# Neural-network predictions for real and hypothetical materials

compound & symmetry & system & functional & remark & result \\
\hline
Ti(SeO3)2 & Pa-3, cubic & - & ML-r2SCAN+rVV10 & - & electron band mass 1.5 m₀ \\
Cr3C2 & Pnma & (100) surface & ML-DFT-r2SCAN & - & vacuum work function 4.1 eV \\
KRbCaI4 (010) surface & Pc, monoclinic & from the bulk band edges & ML-r2SCAN+U+rVV10 & - & valence band maximum below the vacuum level 6.3 eV \\
MoSi2(110)/1L MoSSe (Se side down) contact & - & - & ML-r2SCAN+rVV10 with HSE06 band edges & this method failed a lab check & electron injection barrier 0.7 eV \\
Bi2Se2S & I41md, tetragonal & carriers: electrons & ML-HSE06 with spin-orbit coupling where it matters, over all directions & - & electron band mass 0.19 m₀ \\
ReSi on AlGaN2(0001) & - & - & ML-DFT-r2SCAN & - & interface energy E_int 1.5 J/m² \\
Bi & R-3m, rhombohedral & dilute limit of La doping & ML-r2SCAN+rVV10 & - & solution energy relative to the elemental solute -1.3 eV \\
Rb2PtI6 (100) surface & P4/mnc, tetragonal & from the bulk band edges & ML-DFT-HSE06 & - & valence band maximum below the vacuum level 6.3 eV \\
Fm-3m GeTe(110) on R-3m YOF(0001), fit 2 & - & - & ML-r2SCAN+rVV10 with HSE06 band edges & - & valence band lineup (film measured from the substrate) 3.1 eV \\
Ba2PtSbN & C2/m, monoclinic & - & ML-r2SCAN+rVV10 & - & estimated energy gap 0.0 eV \\
NiBi2 on ZnTe(001) & - & - & ML-DFT-r2SCAN & - & interface energy E_int 0.5 J/m² \\
PtTe/1L PtSe2 contact & - & - & ML-r2SCAN+rVV10 & - & unrelaxed work of separation W_sep 0.4 J/m² \\